Surrogate-model predictions

Zr2N2S(0001) (P63/mmc) on a KLaO2(0001) (R-3m) substrate / ML-estimated r2SCAN+rVV10 / work of separation 0.42 J/m²
HfZrO4(001) (P21) [ferroelectric hafnia (100)] on a Ca3VN3(100) (Cmcm) substrate / ML-estimated r2SCAN+rVV10 / work of separation 1.57 J/m²